Rough figures, taken from calculations and perturbed at random

- monoclinic HfO2 in P21/c, S_O–Li_i: approximate HSE (remark: S_O–Li_i(+5) may not be converged; a level of S_O–Li_i may be missing) (5+/3+) thermodynamic transition level above the valence band edge 1.46 eV
- wurtzite GaN in P63mc, Mg on Ga's site next to Zn on Ga's site: approximate HSE (1-/2-) thermodynamic transition level above the valence band edge 0.83 eV
- cubic Y2O3 in Ia-3, Ge_Y–Hf_Y: approximate HSE (1-/2-) thermodynamic transition level above the valence band edge 5.56 eV
- α-Al2O3 in R-3c, Ge on Al's site next to interstitial O: approximate HSE (1-/3-) thermodynamic transition level above the valence band edge 6.11 eV
- fluorite CaF2, O_F–O_F: approximate HSE (1+/0) thermodynamic transition level above the valence band edge 4.25 eV
- bixbyite In2O3, S_O: approximate HSE (remark: the host may rearrange around S_O(+6); S_O(+6) may not be converged; the host may rearrange around S_O(+4); S_O(+4) may not be converged) (6+/4+) thermodynamic transition level above the valence band edge 0.8 eV
- α-quartz SiO2, C_O–Na_i: approximate HSE (0/1-) thermodynamic transition level above the valence band edge 4.43 eV
- rhombohedral LaAlO3 in R-3c, vacancy of La next to interstitial H: approximate HSE (remark: the host may rearrange around v_La–H_i(+2); a lower state of v_La–H_i(+2) may be missing; the host may rearrange around v_La–H_i(+1)) (2+/1+) thermodynamic transition level above the valence band edge 0.04 eV
- beta-Si3N4, C_N–O_N: approximate HSE (1+/0) thermodynamic transition level above the valence band edge 1.31 eV
- 2H-MoS2 in P63/mmc, F_S–P_S: approximate HSE (remark: F_S–P_S(-2) has its parts in two layers; at or just beyond a band edge in HSE06) (1-/2-) thermodynamic transition level above the valence band edge 1.24 eV
- 4H-SiC, Ge_Si–Sc_Si: approximate HSE (0/1-) thermodynamic transition level above the valence band edge 0.5 eV
- wurtzite AlN in P63mc, Ca_Al–Mg_Al: approximate HSE (1-/2-) thermodynamic transition level above the valence band edge 2.4 eV
- A-type La2O3, Al_La–O_i: approximate HSE (0/2-) thermodynamic transition level above the valence band edge 1.77 eV
- InGaZnO4 in P2/m, O_i, ordered alloy: approximate HSE (1+/0) thermodynamic transition level above the valence band edge 0.55 eV